# Approximate values from a learned model for materials that may not exist (not first-principles results)

Calculations on the LuAu2ScSe2S2(1 3 1) surface [No. 26] with ML-r²SCAN+rVV10 yield a surface energy of 0.62 J/m2.

Calculations on Si0.09375Ge0.90625/In0.75Al0.25P on a (001) GaP substrate with ML-HSE06 with spin–orbit coupling (remark: this method failed a lab check) yield a hole barrier from the first layer into the second of 1.02 eV.

Calculations on KTe2O6 [C2/m] with ML-r²SCAN0 (remark: without LO-TO splitting) yield a highest zone-center phonon frequency of 800 cm-1.

Calculations on NdZn [No. 221] with ML-GGA-PBEsol yield a phonon-limited resistivity at 300 K of 57 μΩ cm.

With ML-r²SCAN, we obtain for the Mg3PdNi2Ga3(0 0 1) surface [No. 14] a work function of 3.93 eV.

Calculations on Li10Pt3C12BrN13 [P-1] with ML-r²SCAN yield a mean electron effective mass of 0.86 m_e.

With ML-r²SCAN, we obtain for the (100) surface of TiRu [Pm-3m] a surface energy of 3.12 J/m2.

Calculations on BaLaCuS3 [No. 63] with ML-r²SCAN yield an estimated band gap of 1.56 eV.

Calculations on amorphous SiO2/HfO2 with an oxide layer of 75% Ca and 25% Pr with ML-r²SCAN (remark: a learned potential made the glass; this method failed a lab check; the HfO2 is largely crystalline) yield a threshold shift of -0.824 V.

Calculations on Li2CrTe3 [No. 11] with ML-r²SCAN+rVV10 yield a formation energy of -0.70 eV/atom.

With ML-r²SCAN, we obtain for the YAg2Ga2(0 0 1) surface [No. 139] a work function of 3.83 eV.

Calculations on amorphous In0.6Si0.4O1.46N0.16 on GaN with ML-r²SCAN with hybrid band edges (remark: a learned potential made the glass; this method failed a lab check) yield an electron barrier of -0.22 eV.

With ML-HSE06 with spin–orbit coupling, we obtain for Al0.5625Ga0.4375N/In0.125Ga0.875N on a (10−10) ZnO substrate (remark: this method failed a lab check) a hole barrier from the first layer into the second of -0.38 eV.

Calculations on Ca2PtZn6 [No. 164] with ML-r²SCAN yield a phonon-limited resistivity at 300 K of 24.2 μΩ cm.

Calculations on Rb2AgAu3I8 [C2/c] with ML-r²SCAN+rVV10 yield a bulk modulus of 14.8 GPa.

Calculations on AlHf3N4 [No. 194] with ML-r²SCAN yield an estimated band gap of 0.00 eV.

With ML-HSE06, we obtain for the (001) surface of Zn2InAlTe5 [Cmc21] (from the bulk band edges) an ionization energy of 5.55 eV.

Calculations on AlSb/In0.375Al0.3125Ga0.3125Sb on a (001) Al0.125Ga0.875Sb substrate with ML-HSE06 with spin–orbit coupling (remark: this method failed a lab check) yield a hole barrier from the first layer into the second of -0.43 eV.

With ML-r²SCAN+U+rVV10, we obtain for FeBr2 [C2/m] (remark: without LO-TO splitting) a highest zone-center phonon frequency of 222 cm-1.

With ML-r²SCAN+rVV10 with HSE06 band edges, we obtain for NiAl(110)/andalusite-structured Al2SiO5(101) an electron barrier of 2.74 eV.

With ML-r²SCAN, we obtain for PrYMoO6 [No. 65] (remark: 4f levels left out) an estimated band gap of 2.26 eV.

With ML-r²SCAN+rVV10, we obtain for the cubic GaSb(110)/cubic BeS(100) interface (remark: this method failed a lab check) a work of separation of 0.39 J/m².

Calculations on a film of orthorhombic Sc2S3(001) on tetragonal La2Pd2O5(100) with ML-r²SCAN+rVV10 with HSE06 band edges yield a valence offset (film less substrate) of 0.86 eV.

With ML-r²SCAN+rVV10, we obtain for Ca2Pb3S8 [R-3m] (at 300 K) an isotopically pure lattice thermal conductivity of 3.4 W/(m K).